Formula	Space group	System	Functional	Remark	Result
BiCu₃S₄Sn	No. 143	neutral V_{S} defect, μ_S at the S-rich limit	ML-r2SCAN+rVV10	-	E_form 1.8 eV
amorphous Si44Ca27B18Al11 oxide	-	-	ML-r2SCAN	a learned potential made the glass	total dielectric constant (electronic + ionic) 6.7